Within ML-r2SCAN meta-GGA, Ba2Ta4Ga3Ni3 in I422 is found to have an estimated energy gap of 0.00 eV.
Within ML-r²SCAN+rVV10, melt-quenched amorphous C₈₇La₁₃ (mass density 2.741 g cm⁻³) (remark: a learned potential made the glass) is found to have a formation energy per atom of 0.29 eV/atom.
Within ML-r²SCAN+rVV10, MgCdSi₂P₄ in I4̄ is found to have a G of 40.4 GPa.
Within ML-r²SCAN+rVV10, melt-quenched amorphous AlSiOxNy (Al:Si = 74:26, O:N = 75:25) (remark: a learned potential made the glass) is found to have a formation energy per atom of -2.62 eV/atom.